Estimated by a model fitted to DFT

## cubic calcium (100) deposited on tetragonal copper cadmium tin sulfide (001)
ML-estimated r2SCAN+rVV10 results
remark: this method failed a lab check: work of separation
work of separation W<sub>sep</sub>: 3.88 J/m2

## monoclinic Co<sub>2</sub>Al<sub>9</sub> (011) deposited on cubic gold (100)
ML-estimated r2SCAN+rVV10 results
work of separation W<sub>sep</sub>: 3.12 J/m2